Estimated by a model fitted to DFT

ML-predicted r2SCAN+rVV10 run on L12 HfIr₃(100) on a monoclinic Nb₂Se(001) substrate finished: work per unit area to separate the interface into two free surfaces = 2.87 J m⁻²
ML-predicted r2SCAN+rVV10 run on hexagonal Cr₂AlC(101̄0) on a trigonal CaCd₂P₂(0001) substrate (remark: this method failed a lab check: work of separation) finished: work per unit area to separate the interface into two free surfaces = 1 J m⁻²
ML-predicted r2SCAN+rVV10 run on Fm-3m Cu(100) on Fm-3m HfB12(111) finished: work per unit area to separate the interface into two free surfaces = 4.08 J m⁻²
ML-predicted r2SCAN+rVV10 run on rhombohedral Sb(0001) on a tetragonal CoGa₃(111) substrate finished: work per unit area to separate the interface into two free surfaces = 0.96 J m⁻²
ML-predicted r2SCAN+rVV10 run on orthorhombic Nb₂B₃(010) on an α-Ga(001) substrate finished: work per unit area to separate the interface into two free surfaces = 3.43 J m⁻²
ML-predicted r2SCAN+rVV10 run on Pnma PdSi(101) on Pm-3m MgAg(100) finished: work per unit area to separate the interface into two free surfaces = 2.32 J m⁻²
ML-predicted r2SCAN+rVV10 run on C49 ZrSi₂(021) on a rhombohedral SrSn₂As₂(0001) substrate finished: work per unit area to separate the interface into two free surfaces = 0.89 J m⁻²
ML-predicted r2SCAN+rVV10 run on orthorhombic PdSi(101) on a cubic PtAl(100) substrate finished: work per unit area to separate the interface into two free surfaces = 2.46 J m⁻²